Surrogate-model predictions

ferroelectric orthorhombic HfO2, Re_Hf-Sc_Hf complex by surrogate HSE06 → binding energy associated with Re_Hf(-4) + Sc_Hf(-1) → Re_Hf–Sc_Hf(-5) -0.45 eV
4H-SiC (space group P63mc), nearest-neighbour pair of As at a site normally held by Si and H at a site normally held by Si by surrogate HSE06 → binding energy (positive if they attract) (As_Si(+1) + H_Si(-2) → As_Si–H_Si(-1)) 1.1 eV
silicon, substitutional Pt on the Si site as a nearest neighbour of Ag occupying one Si site by ML-estimated HSE06 → binding energy with pair and constituents neutral 1.54 eV